# Surrogate-model predictions for known or invented materials (not calculations)

We ran ML-r2SCAN+rVV10 on non-crystalline Zr<sub>0.43</sub>La<sub>0.25</sub>Ta<sub>0.18</sub>Hf<sub>0.14</sub>O<sub>1.965</sub> (remark: a learned potential made the glass) and found that its material density is 6.8 g/cm3.

We ran ML-r2SCAN+rVV10 on amorphous Nb80Mo20 oxide (remark: a learned potential made the glass) and found that its material density is 4.2 g/cm3.

When amorphous In45P40Sn15 oxide is calculated with ML-r2SCAN+rVV10 (remark: a learned potential made the glass), the material density is 5.0 g/cm3.

We ran ML-r²SCAN on a-Mo<sub>82</sub>Sc<sub>11</sub>Si<sub>7</sub> (remark: a learned potential made the glass) and found that its material density is 8.6 g/cm3.

We ran ML-r2SCAN+rVV10 on amorphous Al36Ti25Hf22Sc17 oxide (remark: a learned potential made the glass) and found that its material density is 5.1 g/cm3.

We ran ML-r2SCAN+rVV10 on amorphous Al63Cu37 oxynitride with 53% N (remark: a learned potential made the glass) and found that its material density is 3.9 g/cm3.

We ran ML-r2SCAN+rVV10 on non-crystalline Si<sub>0.72</sub>La<sub>0.2</sub>B<sub>0.08</sub>O<sub>x</sub>N<sub>y</sub> (N/(N+O) = 0.65) (remark: a learned potential made the glass) and found that its material density is 3.7 g/cm3.

When non-crystalline Si<sub>0.94</sub>Al<sub>0.06</sub>O<sub>x</sub>N<sub>y</sub> (N/(N+O) = 0.22) is calculated with ML-r2SCAN+rVV10 (remark: a learned potential made the glass), the material density is 2.5 g/cm3.

We ran ML-r2SCAN+rVV10 on non-crystalline Si<sub>0.59</sub>K<sub>0.27</sub>Ti<sub>0.14</sub>O<sub>1.595</sub> (remark: a learned potential made the glass) and found that its material density is 2.4 g/cm3.

When amorphous Ge33Si38Se29 is calculated with ML-r2SCAN+rVV10 (remark: a learned potential made the glass), the material density is 4.0 g/cm3.

When a-Fe<sub>77</sub>Hf<sub>13</sub>Ta<sub>10</sub> is calculated with ML-r²SCAN (remark: a learned potential made the glass), the material density is 10.3 g/cm3.

When amorphous Ta70Zr12Mo12Nb6 oxide is calculated with ML-r2SCAN+rVV10 (remark: a learned potential made the glass), the material density is 6.8 g/cm3.

When a-B<sub>10</sub>Cu<sub>71</sub>Si<sub>9</sub>Zr<sub>10</sub> is calculated with ML-r²SCAN (remark: a learned potential made the glass), the material density is 7.8 g/cm3.

We ran ML-r2SCAN+rVV10 on non-crystalline S<sub>36</sub>Sb<sub>32</sub>Se<sub>32</sub> (remark: a learned potential made the glass) and found that its material density is 4.4 g/cm3.

When amorphous Ba53Co32La15 oxide is calculated with ML-r2SCAN+rVV10 (remark: a learned potential made the glass), the material density is 5.6 g/cm3.

When amorphous Si58La32K6Mg4 oxide is calculated with ML-r2SCAN+rVV10 (remark: a learned potential made the glass), the material density is 3.9 g/cm3.

We ran ML-r2SCAN+rVV10 on non-crystalline As<sub>7</sub>Pb<sub>17</sub>Se<sub>76</sub> (remark: a learned potential made the glass) and found that its material density is 5.2 g/cm3.

When non-crystalline Al<sub>23</sub>Ge<sub>4</sub>P<sub>73</sub> is calculated with ML-r2SCAN+rVV10 (remark: a learned potential made the glass), the material density is 3.2 g/cm3.

We ran ML-r2SCAN+rVV10 on non-crystalline Bi<sub>0.74</sub>La<sub>0.26</sub>O<sub>1.5</sub> (remark: a learned potential made the glass) and found that its material density is 7.6 g/cm3.

When amorphous Si83Ni11Sr6 oxide is calculated with ML-r2SCAN+rVV10 (remark: a learned potential made the glass), the material density is 2.5 g/cm3.

When non-crystalline As<sub>9</sub>Se<sub>83</sub>Ti<sub>8</sub> is calculated with ML-r2SCAN+rVV10 (remark: a learned potential made the glass), the material density is 4.3 g/cm3.

When non-crystalline Ge<sub>9</sub>Sn<sub>30</sub>Te<sub>61</sub> is calculated with ML-r2SCAN+rVV10 (remark: a learned potential made the glass), the material density is 5.9 g/cm3.

When amorphous Ta42Hf33Al25 oxide is calculated with ML-r2SCAN+rVV10 (remark: a learned potential made the glass), the material density is 7.5 g/cm3.

When non-crystalline Si<sub>0.75</sub>Zr<sub>0.13</sub>B<sub>0.12</sub>O<sub>1.94</sub> is calculated with ML-r2SCAN+rVV10 (remark: a learned potential made the glass), the material density is 2.5 g/cm3.